Neural-network predictions for materials that may not exist (not simulated directly):

We ran ML-r²SCAN+D3 on amorphous As19Se68Te13 (remark: a learned potential made the glass) and found that its predicted band gap excluding tail states is 1.39 eV.

When monoclinic SnAg2H4F2 (C2/m) is calculated with ML-r²SCAN and r²SCAN+rVV10, the optical dielectric constant is 4.36.